Source of all values: a machine-learned model estimating the named method's output, not calculations or measurements. Some random noise has been added.

As for the Rh(001)/ScPO₄(100) (zircon structure) interface with oxygen impurities at 7.0e14 cm⁻² (remark: not checked against measurements), the film-substrate work of separation (including relaxation, with the impurity remaining on the surface where it is more stable) with surrogate DFT-r2SCAN comes out at 0.3 J m-2.
When the CuPd(110)/PdCoO₂(01-12) (delafossite structure) boundary decorated with sulfur at an areal density of 11.6 nm^-2 (remark: not checked against measurements) is treated with surrogate DFT-r2SCAN, the relaxed separation work (lower of the values for leaving the impurity on the film or on the substrate) is 0.7 J m-2.
For a system consisting of a layer of Ni(111) on a substrate of Al₂O₃(11-20) (corundum structure) with 5.6 atoms/nm² of boron sandwiched between them (remark: not checked against measurements), the surrogate DFT-r2SCAN relaxed work of separation is 1.37 J m-2.
Entry for the Ag(001)/V-terminated SrVO₃(001) (cubic perovskite structure) interface after the addition of 12.3 atoms/nm² of boron (remark: not checked against measurements): surrogate DFT-r2SCAN relaxed separation work = about 1.6 J m-2.
In this work, the relaxed separation work (lower of the values for leaving the impurity on the film or on the substrate) for TiB(210) (FeB structure) covered first with 10.2 atoms/nm² of sulfur and then with TiN(001) (remark: this method has passed no lab check, and failed one on pairs that react) at the surrogate r2SCAN+rVV10 level is 1.1 J m-2.
The entry for Mo-terminated Mo₃Si(001) (A15 structure) covered first with 0.54 ML of fluorine and then with CoAl(110) (remark: this method has passed no lab check, and failed one on pairs that react) records the surrogate r2SCAN+rVV10 work of separation after relaxation as about 1.36 J m-2.
Applied to the interface between Ga(010) and MgF₂(100) (rutile structure) containing 13.4 fluorine atoms per square nanometre (remark: not checked against measurements), surrogate DFT-r2SCAN gives the relaxed separation work (lower of the values for leaving the impurity on the film or on the substrate) as about 0.3 J m-2.
Next is a layer of RuAl(110) on a substrate of WB(112) (α-MoB structure) with chlorine at an areal density of 10.4 nm^-2 sandwiched between them (remark: not checked against measurements), where surrogate DFT-r2SCAN puts the separation energy per unit area (after relaxation, impurity kept on the side that minimizes the energy) at 0.4 J m-2.
Using surrogate r2SCAN+rVV10, we find that the relaxed work of adhesion for Cu(001) deposited over 1.1e15 atoms/cm² of boron on ZrO₂(-111) (baddeleyite structure) (remark: this method failed a lab check: a work of adhesion's change between two substrates) is 1.41 J m-2.
For a system consisting of the Al(001)/TiO₂(110) (rutile structure) interface after the addition of a sheet density of 1.3e15 aluminum atoms per cm² (remark: this method failed a lab check: a work of adhesion's change between two substrates), the surrogate r2SCAN+rVV10 interfacial work of separation is 1.6 J m-2.
We report the surrogate r2SCAN+rVV10 separation energy per unit area (after relaxation, impurity kept on the side that minimizes the energy) for Au(111)/TaSi₂(10-11) (C40 structure) with 0.13 ML of carbon between film and substrate (remark: this method has passed no lab check, and failed one on pairs that react) as about 2.49 J m-2.
For the Al(111)/B-terminated HfB₂(0001) (aluminium diboride structure) stack with magnesium at a coverage of 0.67 ML between the layers (remark: this method has passed no lab check, and failed one on pairs that react), we find the surrogate r2SCAN+rVV10 work of separation after relaxation to be about 2.21 J m-2.
The interfacial work of separation (both surfaces relaxed, impurity retained by the one that binds it more strongly) that surrogate DFT-r2SCAN assigns to Nb(110) in contact with LiYF₄(101) (scheelite structure) across an interface containing hydrogen at 1.08 monolayer coverage (remark: not checked against measurements) is 0.36 J m-2.
For the Cr(110)/HfO₂(101) (tetragonal zirconia structure) stack with 12.5 atoms/nm² of nitrogen between the layers (remark: this method failed a lab check: a work of adhesion's change between two substrates), surrogate r2SCAN+rVV10 gives the work of separation as 1.4 J m-2.
The surrogate DFT-r2SCAN prediction for the relaxed separation energy per unit area of the Tl(0001)/Ti₂N(110) (anti-rutile structure) boundary decorated with oxygen at an areal density of 9.5 nm^-2 (remark: not checked against measurements) is 0.3 J m-2.
Method: surrogate DFT-r2SCAN; property: relaxed work of separation (impurity left on the energetically preferred surface); structure: the Fe(110)-on-Ni₂Si(210) (Co2Si structure) interface carrying zirconium at 0.18 monolayer coverage (remark: not checked against measurements); value: 3.2 J m-2.
For Ir(111) on OsO₂(110) (rutile structure) with a sheet density of 1.2e15 boron atoms per cm² trapped beneath the film (remark: this method has passed no lab check, and failed one on pairs that react), the surrogate r2SCAN+rVV10 relaxed work of separation is 3.6 J m-2.
